Machine-learning estimates, not calculations

Within ML-predicted HSE06, C_i migration in GaAs (#216) (zinc-blende, 1- charge state) is found to have a migration barrier of 1.01 eV.
As migration by the vacancy mechanism in SiC (F-43m) (3C, on Si's site, paired with a vacancy of Si, charge +2) was studied in ML-estimated HSE06, where its migration barrier equals 6.92 eV.
Within ML-predicted r2SCAN, Zr_i migration in SnO (#129) (tetragonal, 4+ charge state) is found to have a migration barrier of 1.27 eV.
Vanadium migration by the interstitial mechanism in ZrO2 (P42/nmc) (tetragonal, charge +5) was studied in surrogate HSE06, where its migration barrier equals 2.43 eV.
Pd migration by the interstitial mechanism in GaSb (F-43m) (zinc-blende, charge +1) was studied in ML-HSE06, where its migration barrier equals 0.28 eV.
Mo_i migration in LaAlO3 (#167) (rhombohedral, 4+ charge state) was studied in estimated HSE06, where its migration barrier equals 2.34 eV.
Within surrogate r2SCAN, Ru_i migration in HfO2 (#14) (monoclinic, 2+ charge state) is found to have a migration barrier of 3.5 eV.
Within ML-r2SCAN, W_i migration in BeO (#186) (wurtzite, neutral charge state) is found to have a migration barrier of 1.82 eV.
The lithium–vacancy pair moving on the aluminum sublattice in Al2O3 (#167) (corundum, 5- charge state) was studied in ML-predicted HSE06, where its migration barrier equals 2.09 eV.
Ru_i migration in ZnTe (#216) (zinc-blende, neutral charge state) was studied in ML-estimated HSE06, where its migration barrier equals 0.92 eV.
The scandium–vacancy pair moving on the zinc sublattice in ZnS (#216) (zinc-blende, 1- charge state) was studied in ML-r2SCAN, where its migration barrier equals 1.44 eV.
The platinum–vacancy pair moving on the nitrogen sublattice in TiN (#225) (rock-salt) was studied in ML-predicted r2SCAN, where its migration barrier equals 4.2 eV.